# Values estimated by a neural network for real and hypothetical materials (not first-principles results)

Cu4TaAsO (space group I4mm); ML-DD-r2SCANH with spin-orbit coupling; predicted band gap: 0.22 eV
Ca7TiN6 (space group Pbcn); ML-hybrid DFT (HSE06); predicted band gap: 2.85 eV
NaBaCl3 (space group R3c); ML-hybrid DFT (HSE06); predicted band gap: 6.64 eV
C2H6I3InSe (space group Pnma); ML-hybrid DFT (HSE06); predicted band gap: 3.62 eV
Mg2CoWO6 (space group P21/c); ML-hybrid DFT (HSE06); predicted band gap: 3.40 eV
Sr2YNbO6 (space group C2/m); ML-hybrid DFT (HSE06); predicted band gap: 4.78 eV
K2SnP2S6 (space group P-3); ML-hybrid DFT (HSE06); predicted band gap: 1.91 eV
Pd2Se3 (space group Pmmn); ML-hybrid DFT (HSE06); predicted band gap: 0.04 eV
Li3SbS4 (space group I-42m); ML-hybrid DFT (HSE06); predicted band gap: 3.39 eV
PbThV2O8 (space group I-4m2); ML-hybrid DFT (HSE06); predicted band gap: 3.54 eV
Sn(SO4)F2 (space group P21/c); ML-hybrid DFT (HSE06); predicted band gap: 5.06 eV
TlCrTe (space group C2/m); ML-hybrid DFT (HSE06); predicted band gap: 0.00 eV
ThAlSi2 (space group P-3m1); ML-hybrid DFT (HSE06); predicted band gap: 0.00 eV
Ba8TaCuSiBi2P7 (space group P21/m); ML-hybrid DFT (HSE06); predicted band gap: 0.15 eV
Cd2TeSe (space group P3m1); ML-hybrid DFT (HSE06); predicted band gap: 1.08 eV
Mo12H9F6N4As (space group P21); ML-hybrid DFT (HSE06); predicted band gap: 1.17 eV
Be2NNbO6 (space group C2/m); ML-hybrid DFT (HSE06); predicted band gap: 3.81 eV
YbOsO3 (space group Cmcm); ML-hybrid DFT (HSE06); predicted band gap: 0.14 eV
Y12CuTa3O28 (space group P1); ML-hybrid DFT (HSE06); predicted band gap: 1.82 eV
BaSrCaHf3ZrO11 (space group P-1); ML-hybrid DFT (HSE06); predicted band gap: 5.48 eV
KGaP2S7 (space group C2); ML-hybrid DFT (HSE06); predicted band gap: 3.24 eV
CdIn6Te10 (space group C2); ML-hybrid DFT (HSE06); predicted band gap: 1.48 eV
Rb4ZnSeS2 (space group P-1); ML-hybrid DFT (HSE06); predicted band gap: 2.79 eV
Zn2FeAlTi2(PO4)6 (space group R3); ML-GW (G₀W₀@r2SCAN); predicted band gap: 4.77 eV